Approximate values: calculated results with some random noise added.

Method: approximate HSE; property: energy to transfer the dopant from the In0.5Ga0.5As interior to the interface; structure: interfacial Al occupying Ga or In lattice sites in the In0.5Ga0.5As/InP(001) heterostructure (2D concentration of 1.43×10¹⁴ atoms per cm²); value: -0.15 eV.
In approximate r²SCAN, the energy to transfer the dopant from the InP interior to the interface associated with Cu as an interstitial at the interface of In0.5Al0.5As on InP(001) (1.43×10¹⁴ per cm²) is about 0.0 eV.
Result for zinc occupying Ge or Si lattice sites at the interface of Si0.5Ge0.5 on (001)-oriented silicon (2D concentration of 1.69×10¹⁴ atoms per cm²) (remark: the alloy is an ordered stand-in), approximate r²SCAN level, energy to transfer the dopant from the Si0.5Ge0.5 interior to the interface: about 0.03 eV.
Within approximate r²SCAN, the energy to transfer the dopant from the Si0.75Ge0.25 interior to the interface for substitutional N on Ge or Si sites at the Si/Si0.75Ge0.25(001) heterointerface (2D concentration of 1.66×10¹⁴ atoms per cm²) (remark: another sort of site lies lower; the alloy is an ordered stand-in; a nearly equal site gives another shift) comes to -0.03 eV.
This section concerns Te in place of As or P at the interface of In0.5Ga0.5P on GaAs(001) (1.56×10¹⁴ per cm²), whose energy to transfer the dopant from the GaAs interior to the interface in approximate HSE is 0.0 eV.
In the approximate HSE description of tellurium occupying Ge or Si lattice sites at the interface of Si0.75Ge0.25 on (001)-oriented silicon (2D concentration of 1.69×10¹⁴ atoms per cm²) (remark: the alloy is an ordered stand-in), the E(impurity at interface) − E(impurity in bulk Si) is 0.0 eV.
Applied to substitutional Zn on Ge or Si sites at the Ge/Si0.25Ge0.75(001) interface (2D concentration of 1.59×10¹⁴ atoms per cm²) (remark: the alloy is an ordered stand-in), approximate r²SCAN gives the energy to transfer the dopant from the Si0.25Ge0.75 interior to the interface as about -0.2 eV.
Q: What is the approximate r²SCAN energy to transfer the dopant from the In0.5Al0.5P interior to the interface for Ge in place of Al, Ga or In at the interface of In0.5Al0.5P on In0.5Ga0.5P(001) (1.55×10¹⁴ per cm²)? A: -0.03 eV.
Q: What is the approximate r²SCAN energy to transfer the dopant from the GaAs interior to the interface for interfacial Cd occupying Al or Ga lattice sites in the Al0.25Ga0.75As/GaAs(001) heterostructure (2D concentration of 1.56×10¹⁴ atoms per cm²)? A: 0.00 eV.
